## YZnAu (P63/mmc), Au and Zn on each other's sites, charge: 0
ML-DFT-r2SCAN results
energy to exchange two nearby atoms: 0.3 eV

## Lu5Ir19P12 (P-62m), Ir and Lu on each other's sites, charge: 0
ML-DFT-r2SCAN results
energy to exchange two nearby atoms: 3.3 eV

## tetragonal CaRh<sub>4</sub>C<sub>4</sub> (P4<sub>2</sub>/nmc, #137), paired C-on-Rh and Rh-on-C antisites, charge: 0
ML-DFT-r2SCAN results
energy to exchange two nearby atoms: 3.3 eV

## monoclinic BaRhAuBi<sub>2</sub> (P2<sub>1</sub>/m, #11), paired Ba-on-Au and Au-on-Ba antisites, charge: 0
ML-DFT-r2SCAN results
energy to exchange two nearby atoms: 3.1 eV

## orthorhombic TbMn<sub>2</sub>O<sub>5</sub> (Pbam, #55), paired Mn-on-Tb and Tb-on-Mn antisites, charge: 0
ML-r²SCAN+U results
energy to exchange two nearby atoms: 3.1 eV

## Na2TiSe3 (C2/m), Na and Ti on each other's sites, charge: 0
ML-DFT-r2SCAN results
energy to exchange two nearby atoms: 1.1 eV

## AgZnInTe3 (I-42d), In and Te on each other's sites, charge: 0
ML-DFT-r2SCAN results
energy to exchange two nearby atoms: 3.0 eV

## cubic NSi<sub>7</sub> (P-43m, #215), paired N-on-Si and Si-on-N antisites, charge: 0
ML-DFT-r2SCAN results
energy to exchange two nearby atoms: 2.4 eV